Learned estimates of DFT results for real and hypothetical materials (not first-principles results):

Calculations on Zn5VPt2 (P-4m2) with ML-r2SCAN yield a plasma energy of 3.01 eV.
Calculations on MoMn4Zn (F-43m, cubic) with ML-r2SCAN yield a plasma energy of 2.50 eV.
Calculations on PrPbHg (P-62m) with ML-r2SCAN yield a plasma energy of 2.26 eV.
Calculations on CuSi (Immm, orthorhombic) with ML-r2SCAN yield a plasma energy of 6.82 eV.
With ML-r2SCAN, we obtain for MnSc3Fe8 (R3m, rhombohedral) a plasma energy of 3.20 eV.
With ML-r2SCAN, we obtain for La3ZnAl3 (C2/m, monoclinic) a plasma energy of 1.84 eV.
With ML-r2SCAN, we obtain for GaHfPdSe (F-43m, cubic) a plasma energy of 4.19 eV.
With ML-r2SCAN, we obtain for La3Y2Au3 (Immm) a plasma energy of 3.34 eV.
With ML-r2SCAN, we obtain for Cu3Si (Cmcm) a plasma energy of 6.62 eV.
With ML-r2SCAN, we obtain for NaIn4PbSb3 (P-43m, cubic) a plasma energy of 0.82 eV.
Calculations on Au6OC5 (Cmc21, orthorhombic) with ML-r2SCAN yield a plasma energy of 2.58 eV.
Calculations on Ba5MnPb3 (I4/mcm, tetragonal) with ML-r2SCAN yield a plasma energy of 1.00 eV.
Calculations on LaMgCuSi2 (I-4m2) with ML-r2SCAN yield a plasma energy of 3.38 eV.
Calculations on La2AgGa7 (Pc, monoclinic) with ML-r2SCAN yield a plasma energy of 2.73 eV.
With ML-r2SCAN, we obtain for V2W3Mo3 (Immm) a plasma energy of 6.45 eV.
Calculations on LaAu7Zn5 (Imm2, orthorhombic) with ML-r2SCAN yield a plasma energy of 4.72 eV.
Calculations on Ag3AlSn2 (Pm, monoclinic) with ML-r2SCAN yield a plasma energy of 6.51 eV.
With ML-r2SCAN, we obtain for MgZn2NiAu (Imma, orthorhombic) a plasma energy of 5.94 eV.
With ML-r²SCAN+rVV10, from the Fermi surface, we obtain for TiSi3MoPt2 (P-3m1, trigonal) a ⟨ω_p⟩ of 3.52 eV.
With ML-r2SCAN, we obtain for Nb10Co3CuS16 (C2, monoclinic) a plasma energy of 0.96 eV.
With ML-r2SCAN, we obtain for Mg2Mn4Ge3Sb3 (P-1, triclinic) a plasma energy of 2.04 eV.
Calculations on Cu3RuS4 (I-42m, tetragonal) with ML-r2SCAN yield a plasma energy of 2.29 eV.
Calculations on BaSr12 (I4/m, tetragonal) with ML-r2SCAN yield a plasma energy of 2.14 eV.
With ML-r2SCAN, we obtain for Y2Al4Ni3Pd7Pt9 (Pm) a plasma energy of 3.00 eV.